ML estimates for materials that may not exist (not calculations)

Formula & Space group & Method & Result \\
\hline
amorphous Si-La-Y-O (cation ratio Si:La:Y = 76:13:11) & - & an ML model of a learned potential & ρ 3.06 g/cm^3 \\
SnPd2Mg4 & #166 & ML-r²SCAN & plasma frequency ωp 5.29 eV \\